ML estimates for materials that may not exist (not simulated directly)

ML-HSE06 gives Ba4Ni3O10 (space group Cmce) an electronic permittivity of 5.34. ML-r2SCANh predicts that CdHg2S3 (space group Cmc21) has an electronic permittivity of 7.01. ML-r2SCAN and r2SCAN+rVV10 predicts that GeLaCuTe3 (space group Pnma) has an electronic permittivity of 15.0. ML-r2SCAN predicts that Zn2SiS4 (space group Pnma) has an electronic permittivity by r2SCAN of 5.06. ML-r2SCAN and r2SCAN+rVV10 predicts that V3Si2O7 (space group C2/m) has an electronic permittivity of 4.01. ML-r2SCAN and r2SCAN+rVV10 gives Ca3F2P (space group P2/m) an electronic permittivity of 6.08. ML-r2SCAN predicts that Lu6TeO12 (space group R3) has an electronic permittivity of 3.95. ML-HSE06 gives RbYMo2O8 (space group P2/c) an electronic permittivity of 3.32. ML-r2SCAN+U and HSE06 gives Y3IrO7 (space group C2221) an electronic permittivity of 4.98. ML-r2SCAN predicts that ZnTa2S6 (space group Imm2) has an electronic permittivity of 9.5. ML-HSE06 gives BaHgPbO4 (space group P212121) an electronic permittivity of 4.43. ML-HSE06 predicts that KVBr3 (space group P63/mmc) has an electronic permittivity of 3.25. ML-HSE06 predicts that Sb3O4F (space group Cc) has an electronic permittivity of 3.98. ML-HSE06 predicts that Be4TeO7 (space group F-43m) has an electronic permittivity of 3.14. ML-r2SCAN and HSE06 predicts that Y4Al3Cr3F30 (space group R-3) has an electronic permittivity of 2.06. ML-r2SCAN and r2SCAN+rVV10 gives FrCuPuS3 (space group Cmcm) an electronic permittivity of 7.08.